ML estimates (not first-principles results)

[ML-HSE06 + spin-orbit coupling] In0.5625Ga0.4375As/GaAs0.8125P0.1875 interface, strained to GaP (001) (remark: this method failed a lab check): conduction band step from the first layer to the second layer = 0.6 eV
[ML-HSE06 + spin-orbit coupling] Ge0.875Sn0.125/GaAs interface, strained to Ge (110) (remark: this method failed a lab check): conduction band step from the first layer to the second layer = 0.2 eV
[ML-HSE06 + spin-orbit coupling] InAs/Al0.125Ga0.875As0.0625Sb0.9375 interface, strained to GaAs0.0625Sb0.9375 (001) (remark: this method failed a lab check): conduction band step from the first layer to the second layer = 0.9 eV
[ML-HSE06 + spin-orbit coupling] In0.375Ga0.625As/In0.375Al0.625P interface, strained to AlAs0.25Sb0.75 (110) (remark: this method failed a lab check): conduction band step from the first layer to the second layer = 0.7 eV
[ML-HSE06 + spin-orbit coupling] In0.625Al0.375P/In0.4375Al0.5625As on GaSb(001) (remark: this method failed a lab check): conduction band step from the first layer to the second layer = -0.2 eV
[ML-HSE06 + spin-orbit coupling] In0.6875Ga0.3125As0.5P0.5/Al0.4375Ga0.5625As0.125Sb0.875 interface, strained to InAs (001) (remark: this method failed a lab check): conduction band step from the first layer to the second layer = 1.0 eV
[ML-HSE06 + spin-orbit coupling] In0.5Al0.5As/MgS0.5625Te0.4375 on In0.9375Al0.0625P(001) (remark: this method failed a lab check): conduction band step from the first layer to the second layer = 0.7 eV
[ML-HSE06 + spin-orbit coupling] ZnSe/Zn0.4375Mg0.5625S0.6875Te0.3125 interface, strained to GaAs (001) (remark: this method failed a lab check): conduction band step from the first layer to the second layer = 0.3 eV
[ML-HSE06 + spin-orbit coupling] Si0.0625Ge0.9375/Si0.15625Ge0.84375 on In0.75Ga0.25P(001) (remark: this method failed a lab check): conduction band step from the first layer to the second layer = 0.0 eV
[ML-HSE06 + spin-orbit coupling] In0.0625Al0.75Ga0.1875As0.5625P0.4375/Al0.625Ga0.375As0.5625P0.4375 on GaAs(001) (remark: this method failed a lab check): conduction band step from the first layer to the second layer = 0.0 eV
[ML-HSE06 + spin-orbit coupling] Ge/In0.25Al0.75As interface, strained to GaAs (110) (remark: this method failed a lab check): conduction band step from the first layer to the second layer = 0.0 eV
[ML-HSE06 + spin-orbit coupling] Si/Si0.0625Ge0.9375 interface, strained to Si (110) (remark: this method failed a lab check): conduction band step from the first layer to the second layer = 0.2 eV